| formula | functional | remark | formation energy relative to the pure elements [eV per atom] |
|---|---|---|---|
| a-Si36B64 (2.421 g/cc) | ML-r2SCAN+rVV10 | a learned potential made the glass | 0.29 |
| amorphous 63TiO2-28.1Ta2O5-8.9Bi2O3 (mol%) | ML-r2SCAN+rVV10 | a learned potential made the glass | -2.98 |